# Neural-network predictions (not simulated directly)

With ML-r2SCAN+rVV10 shifted to the HSE06 gap, we obtain for C2H8B2F6LiSmO (Cmcm) a coefficient of direct absorption for 589 nm light of 0 per μm.